Estimates from a network trained on simulations for possibly hypothetical materials (not calculations).

We ran ML-r2SCAN+rVV10 on a BaF2 (111)/NaYS2 (0001) junction (remark: this method failed a lab check) and found that its ideal work of separation is 0.48 J m⁻².
We ran ML-HSE06 hybrid DFT on the (201) surface of KBaBi in Pnma (from the bulk band edges) and found that its ionisation energy is 2.90 eV.
We ran ML-r2SCAN meta-GGA on AuSn2 in Immm and found that its resistivity ρ at 300 K is 16.0 uOhm cm.
We ran ML-DFT (PBEsol) on BaCa2Zn2Sn2 in R-3m and found that its shear modulus μ is 25.8 GPa.